Surrogate-model predictions

At the surrogate r2SCAN+rVV10 level, BiSe2(100) (C2/m) covered by NbGe2(10-10) (P6_222) (remark: this method failed a lab check: work of separation) shows a W_sep of 1.8 J/m^2. At the surrogate r2SCAN+rVV10 level, P63/mmc Os(10-10) on Fm-3m Pd(100) shows a W_sep of 5.1 J/m^2. At the surrogate r2SCAN+rVV10 level, Ag2BaGeS4(001) (I-42m) covered by Nb5Se4(110) (I4/m) (remark: this method failed a lab check: work of separation) shows a W_sep of 0.6 J/m^2. According to surrogate r2SCAN+rVV10, MoS2(0001) (P6_3/mmc) covered by TmMg(110) (Pm-3m) (remark: this method failed a lab check: work of separation) has a W_sep of 1.6 J/m^2. According to surrogate r2SCAN+rVV10, TaN(10-10) (P-62m) covered by Pd2B(101) (Pnnm) has a W_sep of 3.9 J/m^2. According to surrogate r2SCAN+rVV10, BaI2(100) (Pnma) covered by YGe(001) (Cmcm) (remark: this method failed a lab check: work of separation) has a W_sep of 0.6 J/m^2. According to surrogate r2SCAN+rVV10, Ca(001) on a tetragonal zirconia-structured HfO2(001) substrate (remark: this method failed a lab check: a work of adhesion's change between two substrates) has a W_sep of 1.5 J/m^2. At the surrogate r2SCAN+rVV10 level, Imm2 Cu2SnTe3(010) on Fm-3m Rh(100) shows a W_sep of 2.5 J/m^2. According to surrogate r2SCAN+rVV10, I4/mcm Ta5Ge3(110) on Fm-3m Au(110) has a W_sep of 3.3 J/m^2. According to surrogate r2SCAN+rVV10, BeO(10-10) (P6_3mc) covered by CrB(021) (Cmcm) (remark: this method failed a lab check: work of separation) has a W_sep of 1.2 J/m^2. At the surrogate r2SCAN+rVV10 level, PbSe(100) (Fm-3m) covered by RuGe(100) (P2_13) shows a W_sep of 1.2 J/m^2. According to surrogate r2SCAN+rVV10, P-6m2 WN(10-10) on P4/mmm MnIr(101) has a W_sep of 3 J/m^2.